Machine-learning estimates, not calculations

Q: What does surrogate HSE06 give for the $\mathrm{Nb_{Si}}$-$\mathrm{Li_{i}}$ complex in α-quartz silicon dioxide (remark: shallow levels aren't counted)?
A: The transition level ε(1+/0) measured from the VBM is 4.59 eV.

Q: What does surrogate HSE06 give for F on O's site next to Ta on Zn's site in wurtzite ZnO [P63mc] (remark: shallow levels aren't counted)?
A: The transition level ε(4+/3+) measured from the VBM is 1.4 eV.

Task: estimate the ML-HSE06 result for the $\mathrm{Co_{i}}$-$\mathrm{Li_{i}}$ complex in monoclinic hafnium dioxide [No. 14] (remark: shallow levels aren't counted).
Answer: transition level ε(3+/2+) measured from the VBM 2.53 eV

Q: What does estimated HSE06 give for the $\mathrm{Ni_{Al}}$-$\mathrm{V_{Al}}$ complex in cubic aluminum arsenide (remark: shallow levels aren't counted)?
A: The transition level ε(1-/2-) measured from the VBM is 1 eV.

Q: What does estimated HSE06 give for the $\mathrm{C_{N}}$-$\mathrm{C_{N}}$ complex in beta-silicon nitride (remark: shallow levels aren't counted)?
A: The transition level ε(1+/0) measured from the VBM is 1 eV.

Task: estimate the ML-estimated HSE06 result for the $\mathrm{C_{N}}$-$\mathrm{Cd_{B}}$ complex in cubic boron nitride (remark: shallow levels aren't counted).
Answer: transition level ε(2+/1+) measured from the VBM 0.47 eV

Task: estimate the ML-HSE06 result for the $\mathrm{B_{Ga}}$-$\mathrm{O_{i}}$ complex in beta-gallia [No. 12] (remark: shallow levels aren't counted).
Answer: transition level ε(2+/1+) measured from the VBM 0.6 eV

Task: estimate the surrogate HSE06 result for the $\mathrm{Al_{Ga}}$-$\mathrm{As_{Ga}}$ complex in cubic gallium(III) arsenide (remark: shallow levels aren't counted).
Answer: transition level ε(1+/0) measured from the VBM 0.8 eV

Task: estimate the surrogate HSE06 result for the $\mathrm{C_{Ga}}$-$\mathrm{F_{N}}$ complex in hexagonal gallium(III) nitride (remark: shallow levels aren't counted).
Answer: transition level ε(3+/1+) measured from the VBM 1.98 eV

Task: estimate the ML-HSE06 result for the $\mathrm{Cr_{Si}}$-$\mathrm{V_{C}}$ complex in 4H-silicon carbide (remark: shallow levels aren't counted).
Answer: transition level ε(1+/0) measured from the VBM 1.3 eV

Q: What does surrogate HSE06 give for the $\mathrm{Ga_{Al}}$-$\mathrm{Nb_{La}}$ complex in rhombohedral lanthanum aluminum oxide (remark: shallow levels aren't counted)?
A: The transition level ε(2+/1+) measured from the VBM is 3.09 eV.

Q: What does estimated HSE06 give for the $\mathrm{I_{Se}}$-$\mathrm{Si_{Se}}$ complex in 2H-tungsten diselenide (remark: shallow levels aren't counted)?
A: The transition level ε(0/1-) measured from the VBM is 0.72 eV.

Q: What does ML-estimated HSE06 give for the $\mathrm{As_{O}}$-$\mathrm{Cl_{O}}$ complex in α-quartz germanium oxide (remark: shallow levels aren't counted)?
A: The transition level ε(3+/2+) measured from the VBM is 0.71 eV.

Q: What does ML-predicted HSE06 give for the $\mathrm{Si_{C}}$-$\mathrm{N_{i}}$ complex in cubic carbon [No. 227] (remark: shallow levels aren't counted)?
A: The transition level ε(1+/0) measured from the VBM is 1.77 eV.

Task: estimate the ML-predicted HSE06 result for the $\mathrm{V_{Ge}}$-$\mathrm{Na_{i}}$ complex in germanium-I (remark: shallow levels aren't counted).
Answer: transition level ε(0/1-) measured from the VBM 0.08 eV

Q: What does ML-HSE06 give for the $\mathrm{Cl_{O}}$-$\mathrm{P_{O}}$ complex in cubic yttrium(III) oxide [No. 206] (remark: shallow levels aren't counted)?
A: The transition level ε(6+/4+) measured from the VBM is 1.48 eV.